Machine-learning estimates, not calculations

{"formula": "α-Al2O3", "sg": "R-3c", "case": "As on O's site next to Sn on Al's site", "xc": "ML-predicted HSE06", "remark": "shallow levels aren't counted", "trap level Et − Ev (+1/0) [eV]": 2.85}
{"formula": "2H-MoS2", "case": "interstitial Ni atom neighboring a N atom occupying a S lattice site (Ni(i)–N(S))", "xc": "ML-estimated HSE06", "remark": "shallow levels aren't counted", "acceptor ionization energy (0/−1) [eV]": 1.19}
{"formula": "α-quartz SiO2", "sg": "P3221", "case": "interstitial F next to interstitial K", "xc": "surrogate HSE06", "remark": "shallow levels aren't counted", "trap level Et − Ev (+1/0) [eV]": 0.93}
{"formula": "4H-SiC", "sg": "P63mc", "case": "Be on Si's site next to interstitial Li", "xc": "surrogate HSE06", "remark": "shallow levels aren't counted", "acceptor ionization energy (0/−1) [eV]": 0.49}
{"formula": "cubic Y2O3", "sg": "Ia-3", "case": "Mo on Y's site next to a vacancy of O", "xc": "ML-HSE06", "remark": "shallow levels aren't counted", "trap level Et − Ev (−2/−3) [eV]": 5.37}
{"formula": "wurtzite OZn", "sg": "P63mc, no. 186", "case": "interstitial Mn atom neighboring a F atom occupying an O lattice site (Mn(i)–F(O))", "xc": "ML-predicted HSE06", "remark": "shallow levels aren't counted", "trap level Et − Ev (+2/+1) [eV]": 1.51}
{"formula": "wurtzite AlN", "sg": "P63mc, no. 186", "case": "W atom occupying an Al lattice site neighboring an Al-on-N antisite (W(Al)–Al(N))", "xc": "surrogate HSE06", "remark": "shallow levels aren't counted", "trap level Et − Ev (−2/−3) [eV]": 5.44}
{"formula": "argutite (GeO2)", "case": "Ga atom occupying a Ge lattice site neighboring a C atom occupying an O lattice site (Ga(Ge)–C(O))", "xc": "surrogate HSE06", "remark": "shallow levels aren't counted", "trap level Et − Ev (−1/−2) [eV]": 2.91}
{"formula": "wurtzite GaN", "case": "Hf atom occupying a Ga lattice site neighboring a Cd atom occupying a Ga lattice site (Hf(Ga)–Cd(Ga))", "xc": "ML-HSE06", "remark": "shallow levels aren't counted", "trap level Et − Ev (+1/0) [eV]": 0.07}
{"formula": "cubic diamond (C)", "case": "substitutional Mg neighboring substitutional In (Mg(C)–In(C))", "xc": "ML-HSE06", "remark": "shallow levels aren't counted", "trap level Et − Ev (+1/0) [eV]": 0.85}
{"formula": "CaF2", "sg": "Fm-3m, no. 225", "case": "Y atom occupying a Ca lattice site neighboring a Nb atom occupying a Ca lattice site (Y(Ca)–Nb(Ca))", "xc": "ML-predicted HSE06", "remark": "shallow levels aren't counted", "acceptor ionization energy (0/−1) [eV]": 8.73}
{"formula": "monoclinic ZrO2", "sg": "P21/c", "case": "Be on Zr's site next to interstitial C", "xc": "ML-HSE06", "remark": "shallow levels aren't counted", "trap level Et − Ev (+4/+2) [eV]": 0.49}